ML estimates for real and hypothetical materials (not simulated directly)

Compound	Space group	Case	Method	Remark	Result
NaNi2AlO6	#12	(132) surface, from the bulk band edges	ML-HSE06	-	E_vac − E_VBM 7.6 eV
Ag2ZnSnS4	#139	-	ML-HSE06	without LO-TO splitting	highest optical phonon frequency at Γ 327 cm^-1
TaCoSi2	#64	-	ML-r2SCAN	-	plasma energy 2.6 eV
Pr5Hg3	#229	-	ML-r2SCAN	-	rigidity modulus 18 GPa
SrMgAl	#62	interstitial Al diffusion, path: the easiest	ML-r2SCAN on a learned potential's paths	-	barrier height for migration 0.5 eV
Ni3Zn13Cu2	P-31m	(0001) surface	ML-RPBE	-	RPBE adsorption energy of OH 0.0 eV
BaAlTaO5	#109	-	ML-r2SCAN	-	CBM effective mass 1.0 m_0
amorphous Ga25Se63S12	-	-	ML-r2SCAN+D3	a learned potential made the glass	ΔE_form -0.3 eV atom⁻¹
LaZnSn	#194	Zn/Sn site exchange, charge: 0	ML-r2SCAN	-	ΔE for site exchange of a nearby atom pair 1.0 eV
amorphous As40Al30Se30	-	-	ML-r2SCAN+rVV10	a learned potential made the glass	density 4.2 g/cc
Mg2Fe3Ni2AsO11	#15	-	ML-HSE06	-	estimated band-gap energy 2.9 eV
Si(100) contacted by NbCrN, with Ga segregation	-	-	ML-r2SCAN	-	energy per unit interface area 0.7 J/m2
bilayer Bi2Te2S	-	-	ML-r2SCAN+rVV10	this method failed a lab check	interfacial work of separation 0.29 J/m2
MnRu/amorphous HfO2 gate stack	-	-	ML-r2SCAN	a learned potential made the glass; this method failed a lab check	effective work function (EWF) 4.3 eV
Na2PbO3	C2/m	(001) surface, from the bulk band edges	ML-r2SCAN+rVV10	-	E_vac − E_VBM 4.0 eV
Ir(001) bonded to Li3PO4(010)	-	-	ML-r2SCAN+rVV10	this method failed a lab check	ideal work of separation (W_sep) 0.8 J/m2
amorphous Sn22.4Zn5.5Hf4.5W2.1O65.5	-	-	ML-r2SCAN+rVV10	a learned potential made the glass	per-atom formation energy -2.0 eV atom⁻¹
amorphous NaGeSbP (atomic ratio Na:Ge:Sb:P = 41:15:16:28)	-	-	ML-r2SCAN	a learned potential made the glass	low-frequency dielectric constant 17
SrO(100) (Fm-3m)/AgAlTe2(110) (I-42d)	-	-	ML-r2SCAN+rVV10 with HSE06 band edges	-	valence band step from AgAlTe2 to SrO -1.5 eV
Na8Hf6CuAuSe20	#166	-	ML-r2SCAN	without LO-TO splitting	highest optical phonon frequency at Γ 245 cm^-1
ZnAs(010) (Pbca)/YF3(010) (Pnma)	-	-	ML-r2SCAN+rVV10 with HSE06 band edges	-	valence band step from YF3 to ZnAs 6.1 eV
FeScRh2	#123	-	ML-r2SCAN	-	plasma energy 3.8 eV
amorphous Se49La47Ti4 oxide	-	-	ML-r2SCAN with HSE06's shift	a learned potential made the glass; this method failed a lab check	estimated Tauc-plot optical bandgap 4.6 eV
Y2AuTe	P63/mmc	(0001) surface	ML-RPBE	-	E_ads(O) from RPBE -2.7 eV
amorphous Zr20.8Y10Mg6.3O62.9	-	-	ML-r2SCAN	a learned potential made the glass	low-frequency dielectric constant 21
Ba6PtAg	#146	-	ML-r2SCAN	-	heat of formation -0.3 eV atom⁻¹
MoRh2B4	Immm	-	ML-r2SCAN	-	plasma energy 4.6 eV
KTlB2Br8	#148	-	ML-HSE06	-	estimated band-gap energy 5.4 eV
amorphous Ge23Si15Se43Te19	-	-	ML-r2SCAN with HSE06's shift	a learned potential made the glass; this method failed a lab check	estimated Tauc-plot optical bandgap 1.2 eV
SrZnF4	I4/mcm	-	ML-HSE06	-	heat of formation -3.3 eV atom⁻¹
Hf3Al	#194	(0001) surface	an ML model of the study of adsorption in HSE06+D4 (starting from r2SCAN's structures)	-	HSE06+D4 adsorption energy of hydrogen -1.5 eV
B14H14CoN2Al4	#2	-	ML-r2SCAN+rVV10	-	CBM effective mass 5 m_0